Within ML-r²SCAN, Rh4AgIn5 (P4/mmm, No. 123) is found to have a bulk modulus B0 of 145 GPa.